Surrogate-model predictions for known or invented materials (not first-principles results)

Formula & Space group & Case & Theory & Result \\
\hline
Sc$_{2}$TePb$_{6}$O$_{11}$ & #162 & (10-12) face & ML-r²SCAN & E$_{vac}$ − E$_{VBM}$ 5.10 eV \\
BeMgSe$_{2}$ & #137 & - & ML-r²SCAN & compression modulus 60 GPa \\
ZnCdSn4F12 & F-43m & - & ML-r²SCAN & CBM effective mass 1.12 mₑ \\
IrTcTiSi & #47 & - & ML-r²SCAN & compression modulus 271 GPa \\